Estimates, from a fitted model

# ML-estimated Debye temperature [K]
LaBi12Os4 | 168
BaLaNi2P2Ru2 | 279
Na₂V₂Mo₂O | 321
NdAsTe | 249
Be₃Al₂Ge₆O₁₈ | 602
RbRhO2 | 343
Ba₃Bi₁.₇Al₀.₃Te | 144
Cs₅Bi₂Sb | 96.7